Machine-learning estimates, not calculations

{"formula": "orthorhombic Si2N2O", "case": "Hf_Si-N_O pair", "xc": "estimated HSE06", "complex binding energy, Hf_Si(0) + N_O(+1) + h⁺ → Hf_Si–N_O(+2) [eV]": 0.9}